{"compound": "In0.4375Al0.5625As0.375P0.625/AlP0.125As0.875, pseudomorphic on GaAs(001)", "method": "ML-HSE06 + spin-orbit coupling", "remark": "this method failed a lab check", "VBM of In0.4375Al0.5625As0.375P0.625 relative to AlAs0.875P0.125 [eV]": 0.1}
{"compound": "GaAs0.4375Sb0.5625/AlSb on GaSb(001)", "method": "ML-HSE06 + spin-orbit coupling", "remark": "this method failed a lab check", "VBM of GaAs0.4375Sb0.5625 relative to AlSb [eV]": 0.3}
{"compound": "Zn0.125Cd0.875Te/MgSe0.25Te0.75 on CdTe(001)", "method": "ML-HSE06 + spin-orbit coupling", "remark": "this method failed a lab check", "VBM of Zn0.125Cd0.875Te relative to MgSe0.25Te0.75 [eV]": 0.7}
{"compound": "InAs0.3125P0.6875/Zn0.375Cd0.25Mg0.375Se on InP(001)", "method": "ML-HSE06 + spin-orbit coupling", "remark": "this method failed a lab check", "VBM of InAs0.3125P0.6875 relative to Zn0.375Cd0.25Mg0.375Se [eV]": 0.9}
{"compound": "Ga0.25Al0.75Sb/Ga0.9375Al0.0625As, pseudomorphic on GaAs(001)", "method": "ML-HSE06 + spin-orbit coupling", "remark": "this method failed a lab check", "VBM of Al0.75Ga0.25Sb relative to Al0.0625Ga0.9375As [eV]": 0.9}
{"compound": "AlSb0.375As0.625/GaSb0.125As0.875, pseudomorphic on GaAs(001)", "method": "ML-HSE06 + spin-orbit coupling", "remark": "this method failed a lab check", "VBM of AlAs0.625Sb0.375 relative to GaAs0.875Sb0.125 [eV]": -0.1}
{"compound": "Ga0.9375In0.0625As/InP, pseudomorphic on AlP0.75Sb0.25(001)", "method": "ML-HSE06 + spin-orbit coupling", "remark": "this method failed a lab check", "VBM of In0.0625Ga0.9375As relative to InP [eV]": 0.3}
{"compound": "AlP0.125As0.875/Ge0.8125Si0.1875, pseudomorphic on AlP(001)", "method": "ML-HSE06 + spin-orbit coupling", "remark": "this method failed a lab check", "VBM of AlAs0.875P0.125 relative to Si0.1875Ge0.8125 [eV]": -1.2}
{"compound": "GaSb0.9375As0.0625/In0.125Ga0.875As0.75Sb0.25, pseudomorphic on GaAs(001)", "method": "ML-HSE06 + spin-orbit coupling", "remark": "this method failed a lab check", "VBM of GaAs0.0625Sb0.9375 relative to In0.125Ga0.875As0.75Sb0.25 [eV]": 0.7}
{"compound": "In0.125Al0.5625Ga0.3125N/Mg0.3125Cd0.1875Zn0.5O, pseudomorphic on Al0.5Ga0.5N(10−10)", "method": "ML-HSE06 + spin-orbit coupling", "remark": "this method failed a lab check", "VBM of In0.125Al0.5625Ga0.3125N relative to Mg0.3125Cd0.1875Zn0.5O [eV]": -0.1}
{"compound": "GaSb/In0.4375Al0.0625Ga0.5As on GaSb(110)", "method": "ML-HSE06 + spin-orbit coupling", "remark": "this method failed a lab check", "VBM of GaSb relative to In0.4375Al0.0625Ga0.5As [eV]": 0.5}
{"compound": "Ga0.75Al0.25N/In0.125Al0.75Ga0.125N, pseudomorphic on ZnO(10−10)", "method": "ML-HSE06 + spin-orbit coupling", "remark": "this method failed a lab check", "VBM of Al0.25Ga0.75N relative to In0.125Al0.75Ga0.125N [eV]": 0.2}
{"compound": "In0.375Al0.5625Ga0.0625As/Al0.4375In0.5625As, pseudomorphic on GaSb(110)", "method": "ML-HSE06 + spin-orbit coupling", "remark": "this method failed a lab check", "VBM of In0.375Al0.5625Ga0.0625As relative to In0.5625Al0.4375As [eV]": 0.0}
{"compound": "ZnTe0.125Se0.875/In0.5Al0.5As0.625P0.375, pseudomorphic on GaAs(001)", "method": "ML-HSE06 + spin-orbit coupling", "remark": "this method failed a lab check", "VBM of ZnSe0.875Te0.125 relative to In0.5Al0.5As0.625P0.375 [eV]": -0.4}
{"compound": "AlAs/Cd0.3125Zn0.6875S, pseudomorphic on Zn0.6875Cd0.3125S(001)", "method": "ML-HSE06 + spin-orbit coupling", "remark": "this method failed a lab check", "VBM of AlAs relative to Zn0.6875Cd0.3125S [eV]": 1.2}
{"compound": "Ga0.5In0.5P/AlSb0.0625As0.9375, pseudomorphic on GaAs(001)", "method": "ML-HSE06 + spin-orbit coupling", "remark": "this method failed a lab check", "VBM of In0.5Ga0.5P relative to AlAs0.9375Sb0.0625 [eV]": -0.1}